Estimates, from a fitted model

# ML-estimated band gap energy [electronvolts]; ML-estimated Debye temperature [kelvin]; ML-estimated thermal conductivity [W/(m K)]
AsK3Se11V2: 1.26 170 0.69
Gd0.3Nd0.7BO3: 6.12 470 2.7
CoO4PbS4Y: 2.08 270 1.6
GeN2O2Pr2: 2.98 340 3.4
Rb0.92Tl0.08Pb2Br5: 3.43 120 0.33
C18H10Br2O2Bi2: 1.65 200 1.8
Ag3Cd2Cr15HgS27: 1.37 290 2.5
GeTe4Tl2Zn: 0.74 140 0.53
CdInAsS: 1.07 220 6.2
Ca2BaTeO6: 4.18 440 2.1
CaKGa2Se4: 2.59 200 1.5
Ag2K2S4Si: 3.10 210 0.55
Ba2As0.8Sb1.2S5: 1.87 210 0.69
AsNa2Rb: 0.78 220 1.1
Ga1.2Cu0.4Se2.6: 1.57 240 2.3
C2Ge2MnS2: 1.90 270 4.5
CaInSe3: 1.99 200 1.1
triclinic Na4O4Zr (#2): 4.23 440 2.9
Mg3Zn2AgSn4Sb9: 0.51 220 1.2
Bi2O7Sn2: 2.85 410 2.9
AsKSe5WZn: 1.70 170 0.74
C2TeO5: 3.93 260 2.4
CaLiF3: 11.51 550 3.8
tetragonal Nd2O6Zn (#136): 4.22 400 2.6